# Machine-learning estimates for materials that may not exist (not simulated directly)

ML-r²SCAN gives Ca3Au on an InAlP2(001) substrate an interface energy of -1.42 J/m².
ML-r²SCAN gives CaAu5 on AlGaN2(0001) an interface energy of 0.76 J/m².
ML-r²SCAN gives Y2C on a Ge(001) substrate an interface energy of -1.14 J/m².
ML-r²SCAN predicts that CaAl2 on GaSb(001) has an interface energy of -0.02 J/m².
ML-r²SCAN gives PdZn on an AlSb(001) substrate an interface energy of 0.43 J/m².
ML-r²SCAN predicts that TiN on a CdSe(000-1) substrate has an interface energy of 1.13 J/m².
ML-r²SCAN predicts that MnSi on F-terminated diamond(001) has an interface energy of -1.56 J/m².
ML-r²SCAN predicts that HfSn on a CdS(0001) substrate has an interface energy of -0.58 J/m².